Properties predicted by machine learning for known or invented materials (not simulated directly)

Q: What does ML-DFT-r2SCAN give for RbHoHBP$_2$O$_9$ in P1?
A: The ε$_s$ is 7.4.

Task: estimate the ML-r²SCAN and r²SCAN+rVV10 result for Ag$_2$NiSiSeS$_3$ in Cm.
Answer: ε$_s$ 10.4

Task: estimate the ML-DFT-r2SCAN result for Li$_4$CaW$_2$O$_{11}$ in R$\bar{3}$m.
Answer: ε$_s$ 11.5

Q: What does ML-r²SCAN, with HSE06's ε∞ give for Ca2Nb2O7 in P21?
A: The ε$_s$ is 39.7.

Task: estimate the ML-DFT-r2SCAN result for Ba$_3$SrSc$_2$V$_2$O$_{12}$ in Pn$\bar{3}$m.
Answer: ε$_s$ 123

Q: What does ML-r²SCAN and r²SCAN+rVV10 give for MgGa3SnP5 in P1?
A: The ε$_s$ is 11.2.

Task: estimate the ML-r²SCAN and r²SCAN+rVV10 result for ordered Zr$_{0.0625}$Ti$_{0.9375}$S$_2$ in R$\bar{3}$m.
Answer: ε$_s$ 102

Q: What does ML-r²SCAN and HSE06 give for Nb$_6$Si$_2$O$_{11}$ in Aea2?
A: The ε$_s$ is 14.5.

Q: What does ML-DFT-r2SCAN give for BiZnAlS$_4$ in Aem2?
A: The ε$_s$ is 15.6.

Q: What does ML-r²SCAN and HSE06 give for HoScIrSe$_4$O$_{13}$ in P$\bar{3}$1c?
A: The ε$_s$ is 9.3.

Task: estimate the ML-DFT-r2SCAN result for TlLi(NO3)2 in C2/m.
Answer: ε$_s$ 10.1

Task: estimate the ML-r²SCAN and r²SCAN+rVV10 result for Sc$_4$Te$_2$SeS$_4$ in C2/m.
Answer: ε$_s$ 22.6